Estimated by a model fitted to DFT

polar orthorhombic hafnium(IV) oxide in Pca2_1, no. 29, Hf vacancy defect neighboring vanadium at an interstitial site; surrogate HSE06 (remark: shallow levels aren't counted); (1+/1-) thermodynamic transition level above the valence band edge 1.6 eV
quartz-type germanium(IV) oxide, Ta-Li pair (Ta_Ge–Li_i); ML-estimated HSE06; pairing energy for (Ta_Ge–Li_i)^2+ formed from Ta_Ge^1+ + Li_i^1+ (positive means attraction) -0.61 eV
diamond cubic elemental silicon, Au-Na pair (Au_Si–Na_Si); ML-predicted HSE06 (remark: shallow levels aren't counted); (1+/0) thermodynamic transition level above the valence band edge 0.11 eV
hafnium zirconate (HfZrO4) in Pc, no. 7, C-Li pair (C_Hf–Li_Zr), compositionally ordered alloy; estimated HSE06 (remark: shallow levels aren't counted); (1+/0) thermodynamic transition level above the valence band edge 0.96 eV